ML-r2SCAN+rVV10 predicts that Tl3Y5Cu2S10 (space group Pnnm) has a predicted least direct gap with spin-orbit coupling of 1.60 eV. ML-r2SCAN+rVV10 gives orthorhombic ordered Cs2AgSb0.5As0.5 (space group Amm2) a predicted least direct gap with spin-orbit coupling of 1.34 eV. ML-r2SCAN+rVV10 gives triclinic C12H12Br3In2Sb (space group P-1) a predicted least direct gap with spin-orbit coupling of 2.76 eV. ML-DFT (r2SCAN) predicts that rhombohedral Ba2GaSbO6 (space group R-3c) has a predicted least direct gap with spin-orbit coupling of 2.21 eV. ML-r2SCAN+rVV10 gives triclinic C6H22Sb4OS3Rh (space group P-1) a predicted least direct gap with spin-orbit coupling of 1.39 eV. ML-hybrid DFT (HSE06) gives tetragonal CaSb2O4 (space group P42/mbc) a predicted least direct gap with spin-orbit coupling of 3.74 eV. ML-hybrid DFT (HSE06) predicts that AcLa2Ag4BiS8 (space group P2/m) has a predicted least direct gap with spin-orbit coupling of 1.98 eV. ML-hybrid DFT (HSE06) predicts that K2Na2TeSe (space group P4mm) has a predicted least direct gap with spin-orbit coupling of 2.60 eV.